Rough figures, taken from calculations and perturbed at random.

For manganese in cobalt at 400 K, the free energy of solute segregation to grain boundaries expected from approximate r²SCAN is about -0.2 eV.
What does approximate r²SCAN+rVV10 with HSE06 band edges give for the valence-band edge of ZnPS₃ above that of GaSe of GaSe on ZnPS3 (remark: this method failed a lab check: barrier for holes)? -0.24 eV.
The approximate PBE0 data give the pairing energy (positive = bound) for V(O)⁻² + V(O)⁰ -> (V(O)–V(O))⁻² for an oxygen divacancy (V(O)–V(O)) in tetragonal HfSiO₄ (I4₁/amd) as 0.7 eV.
According to approximate r²SCAN, the three-dimensional migration energy for V(Ti)-mediated Zr(Ti) diffusion in C54 TiSi₂ (Fddd) equals about 3.76 eV.
[approximate r²SCAN+rVV10 with HSE06 band edges] The φBn for monolayer MoTe2 on Ru(0001) (remark: this method failed a lab check: a barrier's change between two contacts, against spectra) is about 0.80 eV.
The table lists the approximate HSE06 pairing energy (positive = bound) for neutral defects for Hf on Al's site next to interstitial N in wurtzite AlN (P63mc) as about 3.84 eV.
